A fitted model's guesses for possibly hypothetical materials

compound & functional & remark & valence band discontinuity ΔEv (positive if higher in CdSe) [eV] \\
\hline
interface of CdSe with AlPSb (68.75% Sb) (substrate: CdSe₀.₈₇₅Te₀.₁₂₅(001)) & ML-HSE06 + spin-orbit coupling & this method failed a lab check & -1.0 \\